{"compound": "La3MgAlGaGe6", "space_group": "R3m, No. 160", "system": "neutral Ga vacancy defect, Ga-rich", "method": "ML-r2SCAN", "formation energy [eV]": 0.6}
{"compound": "a-HfO2 with a crystalline InCoN2 metal gate", "method": "ML-r2SCAN", "remark": "a learned potential made the glass", "unrelaxed work of separation [J/m²]": 1.7}
{"compound": "P6/mmm LaCu2(0001) on I4mm Pb2ZrTiO6(110) [perovskite (100)]", "method": "ML-r2SCAN+rVV10", "remark": "this method failed a lab check", "work of separation [J/m²]": 2.1}
{"compound": "CsSe4S5", "space_group": "P1, No. 1", "method": "ML-r2SCAN+rVV10", "remark": "without LO-TO splitting", "highest zone-center phonon frequency [cm⁻¹]": 448}
{"compound": "NdZn (110) on top of rhombohedral GeTe (11-20)", "method": "ML-r2SCAN+rVV10 with HSE06 band edges", "remark": "this method failed a lab check; 4f levels left out", "electron barrier [eV]": 0.4}
{"compound": "Pt(001) on BaWO4(101) (scheelite structure)", "method": "ML-r2SCAN+rVV10 with HSE06 band edges", "electron barrier [eV]": 3.3}
{"compound": "a-In0.58Al0.25Ga0.09Zn0.08O1.46", "method": "ML-r2SCAN with HSE06's shift", "remark": "a learned potential made the glass; this method failed a lab check", "estimated Tauc gap [eV]": 2.6}
{"compound": "TiSi2 (021) [Cmcm] deposited on CuGaTe2 (110)", "method": "ML-r2SCAN+rVV10", "remark": "this method failed a lab check", "work of separation [J/m²]": 1.0}
{"compound": "a-ZrO2 with an AlCd metal gate", "method": "ML-r2SCAN", "remark": "a learned potential made the glass; this method failed a lab check", "effective work function [eV]": 3.6}
{"compound": "RuPdZnAl", "space_group": "F-43m, No. 216", "method": "ML-r2SCAN", "estimated band gap [eV]": 0.0}
{"compound": "Rh4Au4CaAl7", "space_group": "P-43m, No. 215", "method": "ML-r2SCAN", "bulk modulus [GPa]": 150}
{"compound": "monolayer Sb2Te3 on Ni(100)", "method": "ML-r2SCAN+rVV10 with HSE06 band edges", "remark": "this method failed a lab check", "electron barrier [eV]": -0.2}
{"compound": "MoN (0001) with a Sb (0001) overlayer", "method": "ML-r2SCAN+rVV10", "remark": "this method failed a lab check", "work of separation [J/m²]": 0.9}
{"compound": "YZrIr", "space_group": "Fmmm, No. 69", "system": "(120) surface plane", "method": "ML-r2SCAN", "work function [eV]": 3.3}
{"compound": "Cr2MnVO6", "space_group": "P21/c, No. 14", "method": "ML-r2SCAN", "estimated band gap [eV]": 0.4}
{"compound": "KRh3O6", "space_group": "C2/m", "system": "(101) surface", "method": "ML-r2SCAN", "surface energy [J/m²]": 0.9}
{"compound": "In (110) deposited on rhombohedral Al2O3 (01-12)", "method": "ML-r2SCAN+rVV10", "remark": "this method failed a lab check", "work of separation [J/m²]": 0.6}
{"compound": "Ca5(PO4)3Cl", "space_group": "P63/m", "method": "ML-HSE06", "estimated band gap [eV]": 7.2}
{"compound": "Ra2MgBe3Te5S", "space_group": "P-1, No. 2", "method": "ML-r2SCAN+rVV10", "remark": "without LO-TO splitting", "highest zone-center phonon frequency [cm⁻¹]": 593}
{"compound": "Al0.9375In0.0625P/GaAs heterojunction, strained to Al0.5Ga0.5P (110)", "method": "ML-HSE06 with spin–orbit coupling", "remark": "this method failed a lab check", "hole barrier from the first layer into the second [eV]": -1.3}
{"compound": "Ba3Fe2MoO9", "space_group": "P63/mmc, No. 194", "method": "ML-r2SCAN+U and HSE06", "electronic permittivity": 5.0}
{"compound": "Rb4Ca4UBi3Br24", "space_group": "R-3m, No. 166", "method": "ML-r2SCAN+U+rVV10", "mean electron effective mass [electron masses]": 1.1}
{"compound": "Ca2CoRuO6", "space_group": "P-1, No. 2", "method": "ML-r2SCAN+U", "estimated band gap [eV]": 0.8}
{"compound": "Rb8NaCa2AlAu2", "space_group": "Pmm2, No. 25", "system": "(010) surface plane", "method": "ML-r2SCAN+rVV10", "work function [eV]": 2.1}
{"compound": "PbTe (100)/InSe (0001) [P63/mmc]", "method": "ML-r2SCAN+rVV10 with HSE06 band edges", "valence offset (film less substrate) [eV]": 1.0}
{"compound": "bilayer of Ca2FeO3Cl", "method": "ML-r2SCAN+rVV10", "remark": "this method failed a lab check", "work of separation [J/m²]": 0.34}
{"compound": "B4C (010) deposited on LuTaO4 (010)", "method": "ML-r2SCAN+rVV10", "remark": "this method failed a lab check", "work of separation [J/m²]": 1.8}
{"compound": "Hf5ScN6", "space_group": "C2/m, No. 12", "system": "(110) surface plane", "method": "ML-r2SCAN", "surface energy [J/m²]": 2.5}
{"compound": "RuAl (110)–1L-InSe interface", "method": "ML-r2SCAN+rVV10", "unrelaxed work of separation [J/m²]": 2.5}
{"compound": "Tl6Ti2O6S", "space_group": "C2/m", "system": "interstitial Cl", "method": "an ML model of the study of a defect (r2SCAN, against HSE06's band edges)", "remark": "further charges may be stable", "defect's formation energy in mid-gap, under the growth that favours it [eV]": 1.1}
{"compound": "amorphous Sb44As9Se47", "method": "ML-r2SCAN with HSE06's shift", "remark": "a learned potential made the glass; this method failed a lab check", "estimated Tauc gap [eV]": 0.9}
{"compound": "BaGeF6 (01-12) deposited on PbSe (110)", "method": "ML-r2SCAN+rVV10", "remark": "this method failed a lab check", "work of separation [J/m²]": 0.3}